Surrogate-model predictions for known or invented materials (not first-principles results).

## crystalline Hf3TaC4 on amorphous ZrO2 with 2 O/nm² between them
ML-DFT-r2SCAN results
remark: a learned potential made the glass
unrelaxed work of separation: 4.1 J/m²

## As2 Bi2 Sn2 Sr1 (R3̄m), neutral Va(Bi), Bi-rich
ML-DFT-r2SCAN results
formation energy: 1.3 eV

## amorphous W₈₂Al₁₈
ML-DFT-r2SCAN results
remark: a learned potential made the glass
density: 16.0 g/cm³

## O14 Sn1 Ti3 Y4 (R3̄m)
ML-DFT-r2SCAN results
formation energy: -3.4 eV per atom

## amorphous Ge34Sb35In31
ML-r²SCAN with HSE06's shift results
remark: a learned potential made the glass; this method failed a lab check
estimated Tauc gap: 0.3 eV

## amorphous 60BaO·32TiO₂·8SiO₂
ML-DFT-r2SCAN results
remark: a learned potential made the glass
static dielectric constant: 15

## In2 Li1 Na1 Se4 (Imma), (110) face
ML-DFT-r2SCAN results
ionization energy: 5.6 eV

## As1 Mg1 P1 Si1 (I2₁2₁2₁), Hᵢ
an ML model of the study of a defect (r²SCAN, against HSE06's band edges) results
remark: further charges may be stable
defect's formation energy in mid-gap, under the growth that favours it: 1.4 eV

## Ag1 I2 P1 S2 (I4̄m2), P(S)
ML-r²SCAN+rVV10 with HSE06 band edges results
remark: further charges may be stable
transition level above valence band (0/-1): 1.3 eV

## CuAg2Se3 (P4/nmm), Se migration by the interstitial mechanism, path: the easiest
ML-r²SCAN on a learned potential's paths results
migration barrier: 0.4 eV

## Ag4 Mg3 O8 Te1 (R3̄m)
ML-DFT-r2SCAN results
hole mass: 1.3 m_e

## Rb1 S3 Sn1 Tl1 (C2/m)
ML-r²SCAN+rVV10 results
electron effective mass: 0.9 electron masses